Formula & Functional & Remark & Result \\
\hline
amorphous Sn53Ga39Y8 oxide & ML-r2SCAN+rVV10 & a learned potential made the glass & modulus of elasticity in tension 129 GPa \\
P213 RuSi(110) on R-3m CuGaO2(01-12) & ML-r2SCAN+rVV10 & this method failed a lab check & work of separation W$_{sep}$ 1.56 J m-2 \\